A fitted model's guesses for possibly hypothetical materials (not calculations).

Crystal & Functional & Remark & Result \\
\hline
amorphous Si83Al14Ta3 oxide & ML-HSE06 hybrid DFT & a learned potential made the glass & estimated gap with tail states 5.82 eV \\
a-Al–Mg–O (25.7 at.% Al, 17.9 at.% Mg and 56.4 at.% O) & ML-HSE06 hybrid DFT & a learned potential made the glass & estimated gap with tail states 4.80 eV \\
a-AlGeSbSe (atomic ratio Al:Ge:Sb:Se = 23:12:21:44) & ML-r2SCAN+D3 & a learned potential made the glass & estimated gap without tail states 1.62 eV \\
a-SiTeSe (atomic ratio Si:Te:Se = 4:38:58) & ML-r2SCAN+D3 & a learned potential made the glass & estimated gap without tail states 1.17 eV \\
amorphous As66La28Ta6 oxide & ML-HSE06 hybrid DFT & a learned potential made the glass & estimated gap with tail states 4.81 eV \\
amorphous Se53Y32Al15 oxynitride with 19% N & ML-r2SCAN meta-GGA & a learned potential made the glass & estimated gap with tail states 2.81 eV \\
a-Al–Si–Y–O (16.9 at.% Al, 11.7 at.% Si, 9 at.% Y and 62.3 at.% O) & ML-HSE06 hybrid DFT & a learned potential made the glass & estimated gap with tail states 5.58 eV \\
a-TiAsTeS (atomic ratio Ti:As:Te:S = 36:16:32:16) & ML-r2SCAN+D3 & a learned potential made the glass & estimated gap without tail states 1.49 eV \\
a-SiTe (atomic ratio Si:Te = 23:77) & ML-r2SCAN+D3 & a learned potential made the glass & estimated gap without tail states 1.20 eV \\
a-AsTe (atomic ratio As:Te = 23:77) & ML-HSE06 hybrid DFT & a learned potential made the glass & estimated gap without tail states 1.20 eV \\
amorphous Se30As4Te66 & ML-r2SCAN+D3 & a learned potential made the glass & estimated gap without tail states 0.93 eV \\
a-GeSbTeSe (atomic ratio Ge:Sb:Te:Se = 24:26:43:7) & ML-r2SCAN+D3 & a learned potential made the glass & estimated gap without tail states 0.99 eV \\
a-SiSbSeS (atomic ratio Si:Sb:Se:S = 25:19:18:38) & ML-r2SCAN+D3 & a learned potential made the glass & estimated gap without tail states 1.97 eV \\
a-AsTe (atomic ratio As:Te = 28:72) & ML-r2SCAN+D3 & a learned potential made the glass & estimated gap without tail states 0.92 eV \\
a-Y–Si–O–N (23 at.% Y, 14.7 at.% Si, 59.2 at.% O and 3.1 at.% N) & ML-HSE06 hybrid DFT & a learned potential made the glass & estimated gap with tail states 5.02 eV \\
a-Mg–Al–Ge–O–N (21.5 at.% Mg, 17.3 at.% Al, 7.9 at.% Ge, 33.6 at.% O and 19.7 at.% N) & ML-HSE06 hybrid DFT & a learned potential made the glass & estimated gap with tail states 3.47 eV \\
a-GaTeSe (atomic ratio Ga:Te:Se = 13:74:13) & ML-r2SCAN+D3 & a learned potential made the glass & estimated gap without tail states 0.92 eV \\
a-Al–Si–La–O–N (18.4 at.% Al, 16.8 at.% Si, 4.8 at.% La, 43.2 at.% O and 16.8 at.% N) & ML-r2SCAN meta-GGA & a learned potential made the glass & estimated gap with tail states 3.27 eV \\
a-SbSe (atomic ratio Sb:Se = 28:72) & ML-HSE06 hybrid DFT & a learned potential made the glass & estimated gap without tail states 1.38 eV \\
a-GaGeTe (atomic ratio Ga:Ge:Te = 25:30:45) & ML-r2SCAN+D3 & a learned potential made the glass & estimated gap without tail states 1.21 eV \\
a-Si–Sr–Ta–O (17 at.% Si, 15.9 at.% Sr, 4.9 at.% Ta and 62.2 at.% O) & ML-HSE06 hybrid DFT & a learned potential made the glass & estimated gap with tail states 5.29 eV \\
a-Al–Y–Si–Ti–O (22.6 at.% Al, 10.9 at.% Y, 3.1 at.% Si, 2.3 at.% Ti and 61.1 at.% O) & ML-r2SCAN meta-GGA & a learned potential made the glass & estimated gap with tail states 3.53 eV \\
amorphous Al40Sr27Si20Ta13 oxide & ML-HSE06 hybrid DFT & a learned potential made the glass & estimated gap with tail states 5.31 eV \\
a-Si–La–Sc–O–N (20.3 at.% Si, 11.5 at.% La, 6.5 at.% Sc, 49.3 at.% O and 12.3 at.% N) & ML-HSE06 hybrid DFT & a learned potential made the glass & estimated gap with tail states 4.52 eV \\